Machine-learning estimates, not calculations

[estimated r2SCAN+rVV10] V(110) (Im-3m)/Nd(0001) (P6₃/mmc) interface: work of interfacial separation = 3.06 J m-2
[estimated r2SCAN+rVV10] ZrRu(110) (Pm-3m)/InGaP₂(112) (P-4m2) [zincblende (110)] interface (remark: this method failed a lab check: work of separation): work of interfacial separation = 2.8 J m-2
[estimated r2SCAN+rVV10] Tc(10-10) (P6₃/mmc)/ScTe(10-13) (P6₃/mmc) interface: work of interfacial separation = 3.01 J m-2
[estimated r2SCAN+rVV10] Ta₂Ni(110) (I4/mcm)/Rb₂Se(111) (Fm-3m) interface (remark: this method failed a lab check: work of separation): work of interfacial separation = 0.9 J m-2
[estimated r2SCAN+rVV10] PrMg₂(100) (Fd-3m)/MgH₂(110) (P4₂/mnm) interface (remark: this method failed a lab check: work of separation): work of interfacial separation = 1.29 J m-2
[estimated r2SCAN+rVV10] LaTe(100) (Fm-3m)/YSe(100) (Fm-3m) interface: work of interfacial separation = 0.58 J m-2
[estimated r2SCAN+rVV10] Fm-3m VH2(110) on I4/mmm Cs2HgO2(101) (remark: this method failed a lab check: work of separation): work of interfacial separation = 0.32 J m-2
[estimated r2SCAN+rVV10] ScSb(100) (Fm-3m)/ThNiSn(100) (F-43m) interface (remark: this method failed a lab check: work of separation): work of interfacial separation = 1.58 J m-2
[estimated r2SCAN+rVV10] Ti(0001) (P6₃/mmc)/TaN(11-20) (P-6m2) interface: work of interfacial separation = 5.15 J m-2
[estimated r2SCAN+rVV10] Sr₃Sn₂O₇(100) (Cmcm)/LaSF(001) (P4/nmm) interface: work of interfacial separation = 0.9 J m-2
[estimated r2SCAN+rVV10] TbNiSb(110) (F-43m)/BP(110) (F-43m) interface: work of interfacial separation = 2.14 J m-2
[estimated r2SCAN+rVV10] CuAu(110) (P4/mmm)/BaMg₂P₂(10-11) (P-3m1) interface (remark: this method failed a lab check: work of separation): work of interfacial separation = 1.28 J m-2
[estimated r2SCAN+rVV10] LaPt₂(111) (Fd-3m)/TaSb₂(10-1) (C2/m) interface: work of interfacial separation = 2.32 J m-2
[estimated r2SCAN+rVV10] ZrN(100) (Fm-3m)/Ni₅Ge₃(100) (C2) interface: work of interfacial separation = 3.14 J m-2
[estimated r2SCAN+rVV10] Ta-terminated TaN(10−12) (tungsten carbide type)–Be(0001) interface (remark: this method has passed no lab check, and failed one on pairs that react): work of separation (WoS) = 3.4 J m-2
[estimated r2SCAN+rVV10] ScB₂(0001) (P6/mmm)/SrF₂(111) (Fm-3m) interface (remark: this method failed a lab check: work of separation): work of interfacial separation = 0.78 J m-2